Q: What does ML-r2SCAN+rVV10 give for the orthorhombic Mg<sub>2</sub>SiO<sub>4</sub>(100)/hexagonal WS<sub>2</sub>(0001) interface (remark: this method failed a lab check)?
A: The work of separation is 0.44 J/m².

Task: estimate the ML-r2SCAN+rVV10 result for the monoclinic Pd<sub>7</sub>Se<sub>2</sub>(001)/cubic La<sub>2</sub>Zr<sub>2</sub>O<sub>7</sub>(110) interface (remark: this method failed a lab check).
Answer: work of separation 0.89 J/m²

Q: What does ML-r2SCAN+rVV10 give for the tetragonal TaRu(101)/cubic ThP(100) interface (remark: this method failed a lab check)?
A: The work of separation is 2.77 J/m².

Task: estimate the ML-r2SCAN+rVV10 result for the cubic Au(110)/orthorhombic RuSb<sub>2</sub>(010) interface (remark: this method failed a lab check).
Answer: work of separation 1.73 J/m²

Task: estimate the ML-r2SCAN+rVV10 result for the cubic Xe(111)/orthorhombic SrHfO<sub>3</sub>(101) interface (remark: this method failed a lab check).
Answer: work of separation 0.22 J/m²

Task: estimate the ML-r2SCAN+rVV10 result for P4/nmm ZrS(001) on P-3m1 BaMg2Sb2(0001) (remark: this method failed a lab check).
Answer: work of separation 0.60 J/m²

Task: estimate the ML-r2SCAN+rVV10 result for the rhombohedral LaCuO<sub>3</sub>(11-20)/tetragonal BaSe<sub>3</sub>(100) interface (remark: this method failed a lab check).
Answer: work of separation 1.22 J/m²

Q: What does ML-r2SCAN+rVV10 give for the cubic GaAs(110)/cubic SrO(100) interface (remark: this method failed a lab check)?
A: The work of separation is 0.44 J/m².

Q: What does ML-r2SCAN+rVV10 give for P21 Te2O5(10-1) on I-42d AgBTe2(001) (remark: this method failed a lab check)?
A: The work of separation is 1.12 J/m².

Q: What does ML-r2SCAN+rVV10 give for the orthorhombic Sr<sub>2</sub>Ge(001)/monoclinic TiS<sub>3</sub>(101) interface (remark: this method failed a lab check)?
A: The work of separation is 1.56 J/m².

Task: estimate the ML-r2SCAN+rVV10 result for the cubic RuAl(100)/tetragonal ZnSnSb<sub>2</sub>(100) interface (remark: this method failed a lab check).
Answer: work of separation 3.77 J/m²

Q: What does ML-r2SCAN+rVV10 give for the orthorhombic BaCu<sub>2</sub>S<sub>2</sub>(100)/tetragonal InGaSb<sub>2</sub>(112) [zincblende (110)] interface (remark: this method failed a lab check)?
A: The work of separation is 0.99 J/m².

Q: What does ML-r2SCAN+rVV10 give for the orthorhombic Mo<sub>2</sub>C(111)/cubic Cu<sub>3</sub>NbSe<sub>4</sub>(100) interface (remark: this method failed a lab check)?
A: The work of separation is 1.98 J/m².

Task: estimate the ML-r2SCAN+rVV10 result for the orthorhombic Cr<sub>3</sub>C<sub>2</sub>(001)/tetragonal IrO<sub>2</sub>(110) interface (remark: this method failed a lab check).
Answer: work of separation 4.19 J/m²

Task: estimate the ML-r2SCAN+rVV10 result for the cubic HoAs(100)/cubic SmRh(110) interface (remark: this method failed a lab check).
Answer: work of separation 1.78 J/m²

Task: estimate the ML-r2SCAN+rVV10 result for the monoclinic NbAs<sub>2</sub>(001)/trigonal GaPO<sub>4</sub>(0001) interface (remark: this method failed a lab check).
Answer: work of separation 2.34 J/m²

Task: estimate the ML-r2SCAN+rVV10 result for Pm-3m HoTl(111) on P63/mmc V2GaC(0001), fit 2 (remark: this method failed a lab check).
Answer: work of separation 2.98 J/m²

Q: What does ML-r2SCAN+rVV10 give for the hexagonal NbGe<sub>2</sub>(0001)/cubic TiW(100) [bcc (100)] interface (remark: this method failed a lab check)?
A: The work of separation is 4.25 J/m².

Q: What does ML-r2SCAN+rVV10 give for the trigonal MgBr<sub>2</sub>(0001)/hexagonal AlN(10-10) interface (remark: this method failed a lab check)?
A: The work of separation is 0.31 J/m².

Task: estimate the ML-r2SCAN+rVV10 result for P4/mmm MnPt(110) on R-3m NaN3(01-12) (remark: this method failed a lab check).
Answer: work of separation 0.68 J/m²

Q: What does ML-r2SCAN+rVV10 give for the hexagonal TaB<sub>2</sub>(10-11)/orthorhombic BaZnOS(011) interface (remark: this method failed a lab check)?
A: The work of separation is 1.09 J/m².

Q: What does ML-r2SCAN+rVV10 give for the tetragonal PtS(101)/tetragonal Ni<sub>2</sub>B(101) interface, coincidence cell 2 (remark: this method failed a lab check)?
A: The work of separation is 2.63 J/m².

Task: estimate the ML-r2SCAN+rVV10 result for P21/m Ta2Se3(10-1) on P63mc InN(10-10) (remark: this method failed a lab check).
Answer: work of separation 0.86 J/m²

Task: estimate the ML-r2SCAN+rVV10 result for P21/c Ag2SiS3(10-1) on P63/mmc Tm(0001) (remark: this method failed a lab check).
Answer: work of separation 2.67 J/m²